Estimates, from a fitted model

Columns: ML-estimated resistivity [μΩ cm]; ML-estimated formation enthalpy [eV atom⁻¹]; ML-estimated bulk modulus [gigapascals]; ML-estimated Debye temperature [K]; ML-estimated thermal conductivity k [W/(m K)]
CoC [Fm-3m] is 96 0.13 280 650 17
As4Eu3Mn2 is 543 -1.07 47 240 2.2
NbPtSb is 206 -0.53 160 240 5.4
ScSi0.7B0.3I is 61 -1.05 32 240 12
Cu0.1Fe0.9 is 16.7 0.03 140 410 50
Lu2Rh3 is 24.8 -0.81 150 270 32
SmTe2 is 47.9 -1.39 62 210 17
B2Co2YZr is 55 -0.58 150 490 15